Q: What does ML-r2SCAN give for TiMn3Cr8Ru3 in Pmmn, #59?
A: The formation energy with spin-orbit coupling is -0.01 eV/atom.

Task: estimate the ML-r2SCAN result for Cu2MnHfS4 in I-42m, #121.
Answer: formation energy with spin-orbit coupling -0.99 eV/atom

Task: estimate the ML-r2SCAN result for Cs3RbCd2F8 in P3_121, #152.
Answer: formation energy with spin-orbit coupling -2.73 eV/atom

Task: estimate the ML-r2SCAN result for La9Zn3Ru4Pt4 in I4/mmm.
Answer: formation energy with spin-orbit coupling -0.65 eV/atom